1. AgRuOF3 (Ama2, No. 40): ML-r²SCANh electronic permittivity 5.25
2. Ca5Nb4O15 (P-3m1, No. 164): ML-HSE06 hybrid DFT electronic permittivity 4.33
3. Zn3SiGe2B6O18 (R-3): ML-HSE06 hybrid DFT electronic permittivity 3.21
4. Na5Al2B3S10 (I4_1/amd, No. 141): ML-r2SCAN meta-GGA electronic permittivity by r2SCAN 3.63
5. Sr2Ba(PO4)2 (R-3m, No. 166): ML-HSE06, on the structure from r²SCAN+rVV10 electronic permittivity 2.94
6. Sr2YInSe5 (Cmc21): ML-r2SCAN meta-GGA electronic permittivity 6.26
7. BaGe(PO4)2 (C2/m): ML-r2SCAN meta-GGA electronic permittivity by r2SCAN 2.81
8. TiGeNOF9 (P213): ML-r2SCAN meta-GGA electronic permittivity by r2SCAN 2.21
9. Dy2Pt2O7 pyrochlore: ML-PBE0 electronic permittivity 5.61
10. Ni2AlGaGe2N6 (Pna2_1, No. 33): ML-r2SCAN meta-GGA electronic permittivity by r2SCAN 6.51
11. Na3LiMo6Se8 (P-1): ML-r2SCAN meta-GGA electronic permittivity 9.8
12. Rb4HfSi2GeSe10 (P2/m): ML-r²SCAN+rVV10 and PBEsol+U electronic permittivity 5.29
13. Bi2O2(CN2) (P6_3/mmc, No. 194): ML-HSE06 hybrid DFT electronic permittivity 5.67
14. Y3Sc4Ni2Sn3O19 (C2/c): ML-PBEsol+U electronic permittivity 5.55
15. ZnInSnCl5 (C2/c, No. 15): ML-HSE06 hybrid DFT electronic permittivity 3.70
16. Sr2Pt3O8 (R-3m, No. 166): ML-HSE06 hybrid DFT electronic permittivity 4.70